Task: estimate the ML-r2SCAN result for orthorhombic NbV₂Sn (space group Ama2, #40).
Answer: −ε1/ε2 at 633 nm 0.00

Task: estimate the ML-r2SCAN result for hexagonal Ca₄Au₂AlSi (space group P6̄m2, #187).
Answer: ρλ product along the least favorable axis 54 ×10⁻¹⁶ Ω m²

Q: What does ML-r2SCAN give for monoclinic Ba₂La₂PSO₄ (space group P2₁, #4)?
A: The phonon free energy Fph(50 K) is 41.0 meV/atom.

Q: What does ML-r2SCAN with spin–orbit coupling give for rhombohedral CsTlGa₂Cl₈ (space group R3̄, #148)?
A: The energy separation of the spin-split conduction bands is 0.0 meV.